Predictions of a model fitted to DFT for possibly hypothetical materials

Ti$_{3}$Co$_{2}$Ni in P2$_{1}$/m
functional: ML-r²SCAN
minimum reflectance of the dip: 49.6 %

Sr$_{6}$Ca$_{2}$YMg$_{8}$O$_{10}$ in P-4
functional: ML-r²SCAN
minimum reflectance of the dip: 19.3 %

ZrPd$_{2}$Ga$_{3}$Ge$_{2}$ in C2/m
functional: ML-r²SCAN
minimum reflectance of the dip: 56.3 %

BaSr2LaIn8Ir3Au2 in Amm2
functional: ML-r²SCAN
minimum reflectance of the dip: 47.2 %